Machine-learning estimates, not calculations

ML-predicted r2SCAN meta-GGA run on AlAs, interstitial zinc (Zn_i) diffusion, neutral charge state finished: migration barrier = 0.84 eV